Estimated by a model fitted to DFT

[surrogate HSE] θ-aluminium oxide, Ga substitutional on Al neighboring a W substitutional on Al: binding energy Eb (energy released on pairing) for Ga_Al⁰ + W_Al⁺¹ -> (Ga_Al–W_Al)⁺¹ = -0.07 eV
[ML-predicted HSE] wurtzite AlN (P63mc), As on N's site next to S on N's site: binding energy Eb (energy released on pairing) for EF at the VBM = -0.95 eV
[ML-estimated HSE] hexagonal La2O3 (P-3m1), C on La's site next to C on La's site (remark: shallow levels aren't counted): trap level Et − Ev (+3/+2) = 0.75 eV
[estimated r²SCAN] bixbyite indium sesquioxide, migration of the Br_O–V_O pair, charge state +1: migration barrier = 2.82 eV
[ML-estimated HSE] rutile stannic oxide, Y substitutional on Sn neighboring a Zr substitutional on Sn: binding energy Eb (energy released on pairing) for EF at the CBM = 0.19 eV
[estimated HSE] HfZrO4 (Pc), Cu on Hf's site next to P on O's site, an ordered alloy (remark: shallow levels aren't counted): trap depth Ec − Et (-3/-4) = 2.02 eV
[surrogate HSE] zinc telluride (F-43m, cubic), Ge substitutional on Zn neighboring Cu at an interstitial site (remark: shallow levels aren't counted): trap depth Ec − Et (+1/-1) = 0.27 eV
[estimated HSE] cubic aluminium arsenide, Cu substitutional on Al neighboring a vacancy on the As sublattice (remark: shallow levels aren't counted): trap level Et − Ev (-1/-2) = 1.96 eV
[ML-HSE] diamond (carbon), O at a substitutional site neighboring Se at a substitutional site: binding energy Eb (energy released on pairing) for O_C⁰ + Se_C⁺¹ -> (O_C–Se_C)⁺¹ = 4.15 eV
[surrogate HSE] zinc-blende SiGe (F-43m), B on Si's site next to interstitial Cu, an ordered alloy: binding energy Eb (energy released on pairing) for EF at the VBM = 0.55 eV
[ML-HSE] 4H-SiC (P63mc), B on Si's site next to Mg on C's site: binding energy Eb (energy released on pairing) for B_Si⁻¹ + Mg_C⁰ -> (B_Si–Mg_C)⁻¹ = 1.67 eV
[ML-predicted HSE] α-quartz silicon dioxide, Lu substitutional on Si neighboring a P substitutional on Si: binding energy Eb (energy released on pairing) for neutral pair from neutral constituents = 6.1 eV
[ML-estimated HSE] cubic gallium(III) arsenide, Ca substitutional on Ga neighboring a Mg substitutional on Ga: binding energy Eb (energy released on pairing) for Ca_Ga⁻¹ + Mg_Ga⁻¹ + 2 h⁺ -> (Ca_Ga–Mg_Ga)⁰ = 0.06 eV
[surrogate HSE] anatase TiO2 (I41/amd), Be on Ti's site next to N on O's site (remark: shallow levels aren't counted): trap level Et − Ev (+5/+3) = 1.68 eV
[estimated HSE] β-Si3N4 (P63/m), Ga on Si's site next to Mg on Si's site (remark: shallow levels aren't counted): trap level Et − Ev (0/-1) = 0.67 eV
[ML-predicted HSE] h-boron nitride (P63/mmc, hexagonal), Lu substitutional on B neighboring vanadium at an interstitial site: binding energy Eb (energy released on pairing) for Lu_B⁰ + vanadium_i⁰ -> (Lu_B–vanadium_i)⁰ = 1.83 eV
[ML-estimated r²SCAN] zinc-blende gallium(III) phosphide, migration of the Te_P–V_P pair, charge state -2: migration barrier = 3.16 eV
[estimated HSE] m-zirconium oxide, Si substitutional on O neighboring Ni at an interstitial site: binding energy Eb (energy released on pairing) for Si_O⁰ + Ni_i⁰ -> (Si_O–Ni_i)⁰ = 1.5 eV
[ML-HSE] monoclinic hafnium dioxide (P21/c, monoclinic), W substitutional on Hf neighboring Li at an interstitial site (remark: shallow levels aren't counted): trap level Et − Ev (+3/+2) = 2.63 eV
[surrogate HSE] zinc-blende InP (F-43m), Ag on In's site next to P on In's site (remark: shallow levels aren't counted): trap level Et − Ev (+1/0) = 0.15 eV
[surrogate HSE] quartz-type germanium oxide, Fe substitutional on Ge neighboring a Mn substitutional on Ge (remark: shallow levels aren't counted): trap level Et − Ev (+2/+1) = 0.41 eV
[estimated HSE] tetragonal strontium titanium oxide (I4/mcm, tetragonal), vacancy on the Sr sublattice neighboring C at an interstitial site: binding energy Eb (energy released on pairing) for V_Sr⁻² + C_i⁺⁴ -> (V_Sr–C_i)⁺² = 2.38 eV
[surrogate HSE] beta-Ga2O3 (C2/m), Zn on Ga's site next to interstitial O: binding energy Eb (energy released on pairing) for Zn_Ga⁺¹ + O_i⁺¹ -> (Zn_Ga–O_i)⁺² = 0.43 eV
[ML-HSE] diamond cubic elemental silicon, Co at an interstitial site neighboring K at an interstitial site: binding energy Eb (energy released on pairing) for EF at midgap = -0.21 eV